According to ML-r2SCAN+rVV10, the (012) K3BSe3 surface [P21/m, #11] has a surface energy per unit area of 0.3 J m-2.